CsSbO3 in I-4c2, #120 by ML-r²SCANh => optical permittivity ε_opt 2.8
Ni5Ga5Nb3Ti2Hf in Immm, #71 by ML-r2SCAN meta-GGA => Drude plasma frequency 2.1 eV
(201)-oriented Bi4Zr3Y surface in Cmmm, #65 by ML-r2SCAN meta-GGA => work function φ 3.8 eV
NiSi/diamond(110) interface by ML-r²SCAN with HSE06 band edges (remark: this method failed a lab check) => φBn 4.4 eV